# Properties predicted by machine learning for possibly hypothetical materials

Q: What does an ML model of the study of adsorption in HSE06+D4 (starting from r2SCAN+rVV10's structures) give for the AsIn3Te2 (110) surface (I4/mmm)?
A: The ΔE_ads of O (HSE06-D4) is 1.24 eV.